Estimated by a model fitted to DFT

When a single Hf atom replacing O paired with Mo occupying one Hf site at nearest-neighbour distance in baddeleyite-type HfO2 is calculated with ML-estimated HSE06, the pair binding energy at total charge -1 is 2.37 eV.
We ran ML-HSE06 on substitutional Mg on the Be site immediately neighbouring an extra Li atom between lattice sites in wurtzite BeO and found that its fixed-charge binding energy for Mg_Be(0) + Li_i(+1) → Mg_Be–Li_i(+1) is 0.05 eV.
We ran ML-HSE on a complex of a substitutional F impurity at the N site and interstitial vanadium in h-boron nitride (P6_3/mmc, no. 194) and found that its binding energy Eb ((F_{N}-vanadium_{i})[2+] formed from F_{N}[+] + vanadium_{i}[+], energy cost of separating the pair) is 0.3 eV.
We ran ML-predicted HSE06 on a complex of Si at a site normally held by W and Al substituting for W at nearest-neighbour separation in 2H-WSe2 (P63/mmc) and found that its binding energy (positive if they attract) (Fermi level at the valence band's top) is 0.39 eV.
We ran ML-predicted HSE06 on substitutional In on the Si site and the Fe_Si substitutional defect on neighbouring sites in zircon, ZrSiO4 and found that its complex binding energy for total charge -3 is -0.61 eV.
We ran ML-HSE06 on a complex of a single F interstitial and Fe occupying one Hf site at nearest-neighbour separation in HfZrO4 (Pc) (an ordered alloy) and found that its charge-conserving binding energy for Fe_Hf(0) + F_i(0) → Fe_Hf–F_i(0) is 0.47 eV.
When As on Si's site next to interstitial Li in alpha-quartz SiO2 is calculated with ML-predicted HSE06 (remark: shallow levels aren't counted), the transition level for +2/+1 relative to the VBM is 2.83 eV.
When B on Al's site next to interstitial Be in wurtzite AlN is calculated with ML-HSE06, the neutral binding energy is 1.2 eV.
When W interstitial carrying total charge +4 in SnO2 (P42/mnm) (rutile) is calculated with ML-estimated r2SCAN, the migration barrier is 1.73 eV.
When the Sc_Zr-O_i pair in monoclinic ZrO2 is calculated with ML-HSE06, the binding energy for all-neutral constituents is 0.9 eV.
We ran estimated HSE06 on Bi on C's site next to S on C's site in 3C-SiC and found that its equilibrium binding energy at the conduction band's bottom is 0.15 eV.
We ran estimated HSE on interstitial Mn next to interstitial vanadium (V, which isn't a vacancy) in diamond cubic Si (Fd-3m) and found that its binding energy (positive if they attract) (Mn_i(0) + vanadium_i(0) → Mn_i–vanadium_i(0)) is 1.29 eV.
When a complex of one N atom in place of a host O atom and Y substituting for In at nearest-neighbour separation in bixbyite In2O3 (Ia-3) is calculated with ML-predicted HSE06, the complex binding energy for total charge -1 is -0.32 eV.
We ran estimated HSE06 on the H_i defect paired with Cu occupying one Zn site at nearest-neighbour distance in cubic ZnTe and found that its binding energy (positive if they attract) (Cu_Zn(-1) + H_i(+1) → Cu_Zn–H_i(0)) is 0.77 eV.
We ran ML-r2SCAN on interstitially diffusing P in the +1 charge state in Cu2O (cuprite) and found that its energy barrier for diffusion (excluding formation) is 0.8 eV.
When a complex of a missing Mg atom and an extra, interstitial Cu atom in MgO (Fm-3m) is calculated with ML-HSE06 (remark: shallow levels aren't counted), the transition level above valence band (+1/0) is 1.03 eV.